According to ML-HSE06, Li on Mg's site in MgP2O6 in C2/c (remark: further charges may be stable) has a (0/1-) charge transition level above the VBM of 0.95 eV.
According to ML-HSE06, carbon on the nitrogen site (C_N) in Y3ONS2 in C2/m (remark: further charges may be stable) has a (0/1-) charge transition level above the VBM of 1.88 eV.